Estimates, from a fitted model

<!-- Al₀.₈Co₆.₃₂B₀.₀₈₈W₀.₇₉₂ ML-estimated bulk modulus: 185 GPa -->